Surrogate-model predictions for possibly hypothetical materials:

crystal, theory, ΔG_seg at grain boundaries [eV]
Ru in Au at 650 K, ML-r2SCAN, -0.1
S in hcp Co at 700 K, ML-r2SCAN, -0.9
phosphorus in molybdenum at 750 K, ML-r2SCAN, -1.8
chromium in molybdenum at 450 K, ML-r2SCAN, -0.4
boron in cobalt at 600 K, ML-r2SCAN, -1.5
Ga impurity in HCP Co at T = 700 K, ML-r2SCAN, -0.2
potassium in silver at 450 K, ML-r2SCAN, -0.9
tungsten in palladium at 650 K, ML-r2SCAN, -0.2